Surrogate-model predictions

ML-HSE06 run on silicon, Cl_Si-Sb_Si complex finished: neutral complex dissociation energy = 1.23 eV
ML-predicted HSE06 run on bixbyite In2O3 [Ia-3], W at a site normally held by In adjacent to substitutional Ta on the In site finished: stabilization energy of the pair in Ta_In(+2) + W_In(+3) → Ta_In–W_In(+5) = -1.73 eV